Machine-learning estimates, not calculations

wurtzite GaN [P63mc], I on N's site next to interstitial Ga
functional: estimated HSE06
pair binding energy (positive = bound) for I_N^{+2} + Ga_i^{+1} -> (I_N-Ga_i)^{+3}: -0.81 eV

ordered Hf0.5Zr0.5O2 [Pc], O–Y defect pair (OHf–YHf), ordered alloy structure
functional: estimated HSE06
remark: shallow levels aren't counted
(-1/-2) thermodynamic transition level above the valence band edge: 3.25 eV

4H-silicon carbide [P63mc], Cd–Ti defect pair (CdSi–TiSi)
functional: ML-estimated HSE06
remark: shallow levels aren't counted
(+1/0) thermodynamic transition level above the valence band edge: 0.05 eV

zinc-blende cadmium telluride [F-43m], As–I defect pair (AsCd–ITe)
functional: ML-HSE06
pair binding energy (positive = bound) for As_Cd^{-1} + I_Te^{+1} -> (As_Cd-I_Te)^{0}: 0.78 eV

α-quartz silica, Fe–N defect pair (Fe_i–N_i)
functional: surrogate HSE06
pair binding energy (positive = bound) for neutral defects: 2.81 eV

diamond cubic silicon, substitutional Ag atom next to a vanadium interstitial defect
functional: ML-estimated HSE06
pair binding energy (positive = bound) for EF at midgap: 1.63 eV

hafnia [Pca21], Mg–Na defect pair (MgHf–NaHf)
functional: ML-HSE06
pair binding energy (positive = bound) for EF at midgap: -0.85 eV

hafnon (hafnium silicate), vacancy–Co defect pair (Vac_O–Co_i)
functional: estimated HSE06
pair binding energy (positive = bound) for Vac_O^{+1} + Co_i^{+1} -> (Vac_O-Co_i)^{+2}: 1.3 eV

β-Ga2O3 [C2/m], C on O's site next to Mo on Ga's site
functional: ML-estimated HSE06
pair binding energy (positive = bound) for Fermi level at the host's own trapped hole's level: -3.16 eV

baddeleyite (zirconium dioxide), Ba–Ti defect pair (BaZr–TiZr)
functional: ML-predicted HSE06
remark: shallow levels aren't counted
(-2/-3) thermodynamic transition level above the valence band edge: 4.38 eV

zinc-blende Si0.5Ge0.5, vacancy–Mn defect pair (Vac_Ge–Mn_i), ordered alloy structure
functional: estimated HSE06
pair binding energy (positive = bound) for Vac_Ge^{-1} + Mn_i^{0} -> (Vac_Ge-Mn_i)^{-1}: 2.97 eV

C [Fd-3m], Fe migration by the vacancy mechanism, diamond-cubic, on C's site, paired with a vacancy of C, charge -2
functional: ML-predicted r2SCAN
migration barrier: 7.04 eV

2H-MoS2 [P63/mmc], Ti on Mo's site next to interstitial Mn
functional: estimated HSE06
pair binding energy (positive = bound) for EF at the CBM: 1.29 eV

wurtzite aluminum nitride, Be–Na defect pair (Be_Al–Na_i)
functional: surrogate HSE06
pair binding energy (positive = bound) for Be_Al^{0} + Na_i^{+1} -> (Be_Al-Na_i)^{+1}: 0.49 eV

θ-aluminum oxide, Cu–Be defect pair (Cu_Al–Be_i)
functional: surrogate HSE06
pair binding energy (positive = bound) for Cu_Al^{-2} + Be_i^{+2} -> (Cu_Al-Be_i)^{0}: 3.45 eV

rutile titanium dioxide, Zn–N defect pair (Zn_Ti–N_i)
functional: estimated HSE06
pair binding energy (positive = bound) for Zn_Ti^{-2} + N_i^{-1} -> (Zn_Ti-N_i)^{-3}: 0.06 eV

sphalerite (zinc sulphide), Cl–Fe defect pair (Cl_S–Fe_i)
functional: estimated HSE06
remark: shallow levels aren't counted
(+2/+1) thermodynamic transition level below the conduction band edge: 1.8 eV

CuAu-type In0.5Ga0.5As, Li–Ni defect pair (Li_i–Ni_i), ordered alloy structure
functional: estimated HSE06
pair binding energy (positive = bound) for neutral defects: 0.14 eV

ceria (CeO2) [Fm-3m], N on O's site next to Sc on Ce's site
functional: ML-HSE06
remark: shallow levels aren't counted
(+3/+2) thermodynamic transition level above the valence band edge: 1.61 eV

hexagonal boron nitride, Ba–F defect pair (BaB–FN)
functional: estimated HSE06
remark: shallow levels aren't counted
(+2/+1) thermodynamic transition level above the valence band edge: 0.04 eV

rhombohedral lithium tantalate, N hopping between interstitial positions, q = -1
functional: ML-predicted r2SCAN
migration barrier: 0.94 eV

wurtzite BeO [P63mc], F on O's site next to Ga on Be's site
functional: ML-predicted HSE06
remark: shallow levels aren't counted
(0/-2) thermodynamic transition level above the valence band edge: 7.74 eV

ZrSiO4 [I41/amd], Fe on Si's site next to Ge on Si's site
functional: surrogate HSE06
pair binding energy (positive = bound) for Fe_Si^{0} + Ge_Si^{0} -> (Fe_Si-Ge_Si)^{0}: 0.08 eV

alpha-quartz germania, Cl–N defect pair (ClO–NO)
functional: estimated HSE06
remark: shallow levels aren't counted
(+1/0) thermodynamic transition level above the valence band edge: 2.33 eV